Machine-learning estimates, not calculations

crystal; symmetry; case; functional; result
wurtzite GaN; P6₃mc, #186; vacancy-vacancy pair (V_N–V_N); ML-HSE06; binding energy E_b for E_F = E_v + E_g/2 (positive = bound) -0.23 eV
tetragonal SrTiO₃; I4/mcm, #140; H-S pair (Hᵢ–S_O); surrogate HSE06; binding energy E_b for neutral pair from neutral constituents (positive = bound) 0.05 eV
corundum (Al₂O₃); -; Li-Li pair (Li_Al–Li_Al); surrogate HSE06; binding energy E_b for neutral pair from neutral constituents (positive = bound) 1.42 eV
rutile GeO₂; P4₂/mnm, #136; W-Si pair (W_Ge–Si_Ge); ML-HSE06; binding energy E_b for (Si_Ge–W_Ge)⁺ from Si_Ge⁰ + W_Ge⁺ (positive = bound) 0.09 eV
4H-SiC; P63mc; Cl on C's site next to Sc on Si's site; surrogate HSE06; binding energy E_b for (Cl_C–Sc_Si)⁺ from Cl_C²⁺ + Sc_Si⁻ (positive = bound) 1.81 eV
wurtzite ZnO; P6₃mc, #186; H-P pair (Hᵢ–P_O); ML-estimated HSE06; binding energy E_b for (P_O–Hᵢ)⁴⁺ from P_O³⁺ + Hᵢ⁺ (positive = bound) -0.76 eV
zinc-blende GaP; F-43m; Sn on Ga's site next to interstitial C; estimated HSE06; binding energy E_b for neutral pair from neutral constituents (positive = bound) 1.34 eV
cubic Y₂O₃; Ia-3, #206; S-Be pair (S_O–Be_Y); ML-estimated HSE06; binding energy E_b for neutral pair from neutral constituents (positive = bound) 2.08 eV
monoclinic ZrO2; P21/c; Zn on Zr's site next to interstitial H; ML-HSE06; binding energy E_b for (Zn_Zr–Hᵢ)²⁺ from Zn_Zr⁺ + Hᵢ⁺ (positive = bound) 0.33 eV
α-quartz SiO₂; P3₂21, #154; Zn-C pair (Zn_Si–C_O); estimated HSE06; binding energy E_b for neutral pair from neutral constituents (positive = bound) 5.28 eV
HfZrO4; Pc; Be on Hf's site next to Ga on O's site, an ordered alloy; surrogate HSE06; binding energy E_b for (Be_Hf–Ga_O)²⁻ from Be_Hf²⁻ + Ga_O⁰ (positive = bound) 1.61 eV
c-Si; -; Mn-S pair (Mnᵢ–S_Si); ML-estimated HSE06; binding energy E_b for (S_Si–Mnᵢ)²⁺ from S_Si⁺ + Mnᵢ⁺ (positive = bound) 0.78 eV
rutile SnO₂; -; Ge-Al pair (Ge_Sn–Al_Sn); estimated HSE06; binding energy E_b for (Al_Sn–Ge_Sn)⁰ from Al_Sn⁰ + Ge_Sn⁰ (positive = bound) 0.18 eV
alpha-SnO; P4/nmm, #129; vacancy-Mn pair (V_Sn–Mn_Sn); ML-estimated HSE06; binding energy E_b for n-type limit, E_F = E_c (positive = bound) 0.23 eV
ferroelectric orthorhombic HfO₂; -; Ni-As pair (Niᵢ–As_O); ML-HSE06; binding energy E_b for (As_O–Niᵢ)⁵⁺ from As_O³⁺ + Niᵢ²⁺ (positive = bound) -0.26 eV
2H-WS2; P63/mmc; Li on W's site next to Sb on W's site; ML-HSE06; binding energy E_b for E_F = E_v + E_g/2 (positive = bound) -0.07 eV
β-Ga2O3; C2/m; Al on Ga's site next to interstitial C; estimated HSE06; binding energy E_b for neutral pair from neutral constituents (positive = bound) 0.08 eV
sphalerite ZnSe; -; Na-Be pair (Na_Zn–Be_Zn); estimated HSE06; binding energy E_b for (Be_Zn–Na_Zn)⁰ from Be_Zn⁰ + Na_Zn⁻ + h⁺ (positive = bound) 0.17 eV
zinc-blende InP; F-43m; Mn on In's site next to interstitial Mn; ML-HSE06; binding energy E_b for (Mn_In–Mnᵢ)⁻ from Mn_In⁻ + Mnᵢ⁰ (positive = bound) 0.74 eV
Mg1 O1; Fm-3m, #225; Zn-Li pair (Zn_Mg–Li_Mg); surrogate HSE06; binding energy E_b for (Li_Mg–Zn_Mg)⁰ from Li_Mg⁻ + Zn_Mg⁺ (positive = bound) 0.58 eV
bixbyite In₂O₃; Ia-3, #206; Cl-As pair (Clᵢ–As_In); ML-estimated HSE06; binding energy E_b for n-type limit, E_F = E_c (positive = bound) 0.82 eV
C; Fd-3m, #227; Cr-Be pair (Crᵢ–Beᵢ); ML-predicted HSE06; binding energy E_b for (Beᵢ–Crᵢ)³⁺ from Beᵢ⁺ + Crᵢ²⁺ (positive = bound) -1.18 eV
wurtzite AlN; -; Cd-Ca pair (Cd_Al–Ca_Al); ML-HSE06; binding energy E_b for neutral pair from neutral constituents (positive = bound) 0.29 eV
CuAu-I ordered InGaAs₂; P-4m2, #115; Lu-Cu pair (Lu_Ga–Cu_In), an ordered alloy; surrogate HSE06; binding energy E_b for E_F = E_v + E_g/2 (positive = bound) 0.16 eV